## CuZn(110) bonded to FeB-structured ZrSi(111)
ML-r2SCAN+rVV10 results
remark: this method failed a lab check
work of separation: 2.63 J/m²